ML estimates (not simulated directly):

Calculations on ScZrLiPoS6 (Cc, #9) (at a temperature of 300 K) with ML-r2SCAN yield a heat-capacity-weighted anharmonic linewidth (% of frequency) of 4.2.
Calculations on FeAl3S3OF4 (P63, #173) with ML-r2SCAN yield an elastic modulus (E) of 88 GPa.
With ML-r2SCAN+U, we obtain for IrMn4Yb2O12 (C2/m, #12) a Fermi-level density of states g(EF) in the presence of SOC of 0.38 per eV per atom.
Calculations on InAu3Ag (Cmcm, #63) with ML-r2SCAN yield an αs (opaque sample) of 21 %.